These calculated values have been blurred a little, so none is exact

S on C's site next to interstitial F in 4H-SiC in P63mc was studied in approximate DFT-HSE06, where its transition level above valence band (+1/0) equals 2.67 eV. Ga on As's site next to a vacancy of As in zinc-blende GaAs in F-43m was studied in approximate DFT-HSE06 (remark: Ga_As–v_As can rearrange into a lower defect), where its transition level below conduction band (0/-1) equals 1.03 eV. Within approximate DFT-HSE06, the C–Al complex (C$_{O}$–Al$_{Ga}$) in beta-Ga$_2$O$_3$ in C2/m, monoclinic is found to have a binding energy (positive if they attract) (Al_Ga(0) + C_O(-1) → Al_Ga–C_O(-1)) of -0.64 eV. P on Si's site next to P on Si's site in Si2N2O in Cmc21 was studied in approximate DFT-HSE06, where its binding energy (positive if they attract) (Fermi level at the valence band's top) equals -0.84 eV. Within approximate DFT-HSE06, the H–Mg complex (H$_{i}$–Mg$_{Si}$) in α-quartz SiO$_2$ is found to have a transition level above valence band (0/-1) of 1.72 eV. The Cu–Lu complex (Cu$_{i}$–Lu$_{Hf}$) in monoclinic HfO$_2$ was studied in approximate DFT-HSE06, where its binding energy (positive if they attract) (between neutral defects) equals 4.69 eV. The Si–Sc complex (Si$_{Zr}$–Sc$_{Zr}$) in monoclinic ZrO$_2$ in P2$_1$/c, monoclinic was studied in approximate DFT-HSE06 (remark: some electrons of Sc_Zr–Si_Zr(-2) may be the host's own; some electrons of Sc_Zr–Si_Zr(-3) may be the host's own), where its transition level above valence band (-2/-3) equals 5.25 eV. In$_{i}$ diffusion in corundum Al$_2$O$_3$ (3+ charge state) was studied in approximate DFT-r2SCAN, where its migration barrier (in all three dimensions) equals 3.51 eV.